Estimated by a model fitted to DFT

{"compound": "GaN", "system": "Mn_i-C_i pair", "method": "ML-predicted HSE06", "remark": "shallow levels aren't counted", "(0/−) acceptor level below the conduction band [eV]": 0.29}
{"compound": "zinc-blende InP", "space_group": "F-43m", "system": "Te on P's site next to a vacancy of P", "method": "ML-estimated HSE06", "remark": "shallow levels aren't counted", "(2+/0) transition level below the conduction band [eV]": 0.54}
{"compound": "β-Si3N4", "system": "K_i-C_Si pair", "method": "estimated HSE06", "remark": "shallow levels aren't counted", "(+/0) donor level below the conduction band [eV]": 2.64}
{"compound": "HfZrO4", "space_group": "Pc", "system": "Cr_i-Ba_Hf pair, alloy in an ordered configuration", "method": "estimated HSE06", "remark": "shallow levels aren't counted", "(−/2−) double acceptor level below the conduction band [eV]": 1.48}
{"compound": "bixbyite In2O3", "space_group": "Ia-3", "system": "B on In's site next to B on In's site", "method": "ML-estimated HSE06", "remark": "shallow levels aren't counted", "(+/0) donor level below the conduction band [eV]": 1.55}
{"compound": "monoclinic ZrO2", "system": "S_O-Mg_Zr pair", "method": "ML-estimated HSE06", "remark": "shallow levels aren't counted", "(2+/0) transition level below the conduction band [eV]": 3.06}
{"compound": "Ge", "system": "F_Ge-Al_Ge pair", "method": "ML-estimated HSE06", "remark": "shallow levels aren't counted", "(0/−) acceptor level below the conduction band [eV]": 0.06}
{"compound": "α-Al2O3", "space_group": "R-3c", "system": "Cu_Al-Cl_O pair", "method": "ML-predicted HSE06", "remark": "shallow levels aren't counted", "(+/0) donor level below the conduction band [eV]": 6.79}
{"compound": "rutile GeO2", "space_group": "P42/mnm", "system": "Na on Ge's site next to Sc on Ge's site", "method": "ML-estimated HSE06", "remark": "shallow levels aren't counted", "(2+/+) double donor level below the conduction band [eV]": 3.72}
{"compound": "ZrSiO4", "space_group": "I4_1/amd", "system": "Cr_i-Ag_Si pair", "method": "ML-estimated HSE06", "remark": "shallow levels aren't counted", "(+/0) donor level below the conduction band [eV]": 4.21}
{"compound": "cubic BAs", "system": "Mn_B-F_As pair", "method": "estimated HSE06", "remark": "shallow levels aren't counted", "(−/2−) double acceptor level below the conduction band [eV]": 0.22}
{"compound": "BN", "space_group": "F-43m", "system": "Cd on B's site next to interstitial Co", "method": "surrogate HSE06", "remark": "shallow levels aren't counted", "(0/−) acceptor level below the conduction band [eV]": 0.47}